Estimates from a network trained on simulations for materials that may not exist.

ML-r²SCAN+rVV10 and r²SCAN run on CaAg2GeS4 (I-42m) finished: electron polaron binding energy = 23 meV
ML-r²SCAN+rVV10 run on RuNi₃P₃ (#31) finished: E_coh per atom = 5.08 eV/atom